These calculated values have been blurred a little, so none is exact

- alpha-Al2O3 (space group R-3c), C replacing an Al atom paired with interstitial O: approximate HSE06 (remark: some electrons of C_Al–O_i(-5) may be the host's own; C_Al–O_i(-5) may not be converged) thermodynamic -3/-5 level above the valence band 7.54 eV
- 2H-WS2 (space group P63/mmc), nearest-neighbor pair of a C_S substitution and C at a S site: approximate HSE06 energy of the -1/-2 transition below the conduction band bottom 0.86 eV
- zinc-blende ZnS, V_Zn-H_i pair: approximate HSE06 (remark: the host may rearrange around v_Zn–H_i(+1)) reaction energy gain for v_Zn(0) + H_i(+1) → v_Zn–H_i(+1) 1.39 eV
- monoclinic ZrO2 (space group P21/c), Ca substituting for Zr paired with the O monovacancy at nearest-neighbour distance: approximate HSE06 (remark: the host may rearrange around Ca_Zr–v_O(+2); a lower state of Ca_Zr–v_O(+2) may be missing; the host may rearrange around Ca_Zr(0)) association energy for Ca_Zr(0) + v_O(+2) → Ca_Zr–v_O(+2) 0.88 eV
- 4H-SiC, complex of magnesium in place of one silicon atom and silicon at a carbon site: approximate HSE06 ε(+3/0) − E_V 0.66 eV
- β-Ga2O3 (space group C2/m), Be on Ga's site next to S on O's site: approximate HSE06 thermodynamic +3/+1 level above the valence band 1.48 eV
- HfO2 (space group Pca21), substitutional Zr on the Hf site next to an empty O lattice site: approximate HSE06 complex binding energy, Zr_Hf(0) + v_O(+2) → Zr_Hf–v_O(+2) -0.12 eV
- cubic Y2O3, first-neighbour pair formed by one Ca atom in place of a host Y atom and F on the O sublattice: approximate HSE06 binding energy (attraction positive) for Ca_Y(0) + F_O(+1) → Ca_Y–F_O(+1) 0.69 eV
- low quartz (SiO2), complex of S substituting for O and Zr on the Si sublattice at nearest-neighbour separation: approximate HSE06 charge-neutral pair binding energy 0.28 eV
- zinc-blende GaSb (space group F-43m), nearest-neighbor pair of a missing Ga atom and a Si_Sb substitution: approximate HSE06 (remark: Si_Sb–v_Ga can rearrange into a lower defect) binding energy (positive if they attract) (Si_Sb(-1) + v_Ga(-2) → Si_Sb–v_Ga(-3)) -0.72 eV
- C, +1 state of diffusing F interstitials, diamond-cubic: approximate HSE06 (remark: The program warned of excitonic_instability at the lowest form or on the highest hop, so an electronic state may not be the lowest; At the highest saddle the closed shell isn't the lowest electronic state; If the spin changes on the way, to 2 unpaired electrons, the barrier in HSE06 could be as low as 4.49 eV) diffusion barrier (in all three dimensions) 4.6 eV
- bulk 2H-MoS2, Cl_S-O_S pair: approximate HSE06 complex binding energy with E_F at the conduction band's bottom 0.18 eV
- BN, +2 state of interstitial Ru atoms, hexagonal: approximate r2SCAN migration enthalpy (within the (0 0 1) plane) 2.43 eV
- zinc-blende InP, substitutional C on the P site and S on the P sublattice side by side: approximate HSE06 Fermi-level-dependent binding energy at the conduction band's bottom 0.21 eV
- zinc-blende SiGe (space group F-43m), Si vacancy, an ordered alloy: approximate HSE06 ε(-1/-2) above the valence band maximum 0.82 eV
- zircon-type HfSiO4, vacancy left by a missing Hf atom immediately neighbouring substitutional Ti on the Hf site: approximate HSE06 (remark: the host may rearrange around Ti_Hf–v_Hf(+2); the host may rearrange around Ti_Hf–v_Hf(+1)) CBM-referenced depth of ε(+2/+1) 6.35 eV
- HfZrO4 (space group Pc), Ta_Hf substitutional defect immediately neighbouring La occupying one Zr site, an ordered alloy: approximate HSE06 association energy for La_Zr(-1) + Ta_Hf(0) → La_Zr–Ta_Hf(-1) 0.31 eV
- rhombohedral YOF, La on interstitial sites in charge state +3: approximate r2SCAN (remark: In r2SCAN the search met a form with two or more host atoms on other elements' sites, 3.7 eV under the path's top) energy barrier for diffusion (excluding formation) (within the (0 0 1) plane) 3.46 eV
- β-Si3N4, C_N-O_i pair: approximate HSE06 (remark: the host may rearrange around C_N–O_i(-3); the host may rearrange around O_i(-2)) binding energy at E_F = the conduction band's bottom -0.63 eV
- SnO (space group P4/nmm), vacancy-assisted N on O sites (with V_O) with charge -1, tetragonal: approximate HSE06 (remark: In r2SCAN, at the highest saddle, a mostly filled level lies 0.15 eV above the host's conduction edge, so with that method's gap the defect may not hold this charge there) diffusion barrier (within the (0 0 1) plane) 1.93 eV
- wurtzite GaN, Cd_Ga-Fe_Ga pair: approximate HSE06 ε(+1/0) referenced to the valence band edge 0.26 eV
- AlAs, Ru interstitial, q = 0, zinc-blende, unpaired electrons: 2: approximate r2SCAN migration barrier (in all three dimensions) 1.8 eV
- wurtzite AlN (space group P63mc), Hf substituting for Al paired with an Al vacancy: approximate HSE06 (remark: v_Al can rearrange into a lower defect) charge-neutral pair binding energy 4.38 eV
- zinc-blende GaAs, carbon atom occupying an arsenic site paired with gallium in place of one arsenic atom: approximate HSE06 binding energy (positive if they attract) (C_As(-1) + Ga_As(-1) → C_As–Ga_As(-2)) -0.24 eV